Machine-learning estimates, not calculations

## cubic TiIr3(110) with a tetragonal Mo5Si3(110) overlayer
ML-r²SCAN+rVV10 results
work of separation: 5.64 J m-2

## Fm-3m Rh(111) on R-3m RbSmSe2(0001)
ML-r²SCAN+rVV10 results
remark: this method failed a lab check: work of separation
work of separation: 0.53 J m-2

## cubic FeNi3(100) with a trigonal Ta2C(10-10) overlayer
ML-r²SCAN+rVV10 results
work of separation: 5.7 J m-2

## cubic Ag(111) with a cubic Ta(111) overlayer
ML-r²SCAN+rVV10 results
work of separation: 2.74 J m-2

## cubic Rh(110) with a cubic CoSi2(111) overlayer
ML-r²SCAN+rVV10 results
work of separation: 4.41 J m-2

## Im-3m V(110) on Ia-3 Y2O3(110)
ML-r²SCAN+rVV10 results
remark: this method failed a lab check: work of separation
work of separation: 1.88 J m-2

## P63mc BeO(11-20) on Pnnm CaCl2(100)
ML-r²SCAN+rVV10 results
work of separation: 0.35 J m-2

## AgMg(110) on top of IrO2(110)
ML-r²SCAN+rVV10 results
remark: this method has passed no lab check, and failed one on pairs that react
work of separation: 3.11 J m-2

## cubic Mo(110) with a monoclinic TiO(201) overlayer
ML-r²SCAN+rVV10 results
work of separation: 3.3 J m-2

## hexagonal La(0001) with a tetragonal Zr2Ni(101) overlayer
ML-r²SCAN+rVV10 results
work of separation: 2.47 J m-2

## I4/mcm AgAuF4(112) on Pnma BaH2(001)
ML-r²SCAN+rVV10 results
work of separation: 1.07 J m-2

## Fm-3m La(100) on F-43m GaP(110)
ML-r²SCAN+rVV10 results
remark: this method failed a lab check: work of separation
work of separation: 2.25 J m-2

## Nb(110) on top of B-terminated HfB2(0001)
ML-r²SCAN+rVV10 results
remark: this method has passed no lab check, and failed one on pairs that react
work of separation: 6.88 J m-2

## Fm-3m Na2Te(110) on R-3m RbYS2(10-14)
ML-r²SCAN+rVV10 results
work of separation: 0.34 J m-2

## tetragonal MnIr(112) with a cubic SrPd2(110) overlayer
ML-r²SCAN+rVV10 results
work of separation: 3.52 J m-2

## cubic CdF2(111) with a hexagonal ZnO(0001)A overlayer
ML-r²SCAN+rVV10 results
work of separation: 1.57 J m-2